formula & space group & theory & remark & maximum zone-center phonon frequency (no LO-TO splitting) [cm^-1] \\
\hline
CoGaUSr$_{2}$O$_{7}$ & P2$_{1}$/c & ML-r2SCAN+U & without LO-TO splitting & 733 \\
PaRbSb$_{2}$ & P4$_{2}$/mbc & ML-r2SCAN+rVV10 & without LO-TO splitting & 160 \\
Bi$_{4}$Ag$_{4}$MgBa$_{3}$O$_{12}$ & P2$_{1}$/m & ML-r²SCAN & without LO-TO splitting & 640 \\
CrMnTeO$_{6}$ & P4$_{2}$nm & ML-r2SCAN+U & without LO-TO splitting & 780 \\